Estimates for ideal, clean interfaces

L21 Co2FeAl(111) grown on cubic ZnS(111)A by estimated r2SCAN+rVV10 (remark: this method failed a lab check: work of separation) -> work of separation W_sep 2.3 J/m2
B2 PrMg(110) grown on L12 ThRh3(110) by estimated r2SCAN+rVV10 -> work of separation W_sep 4 J/m2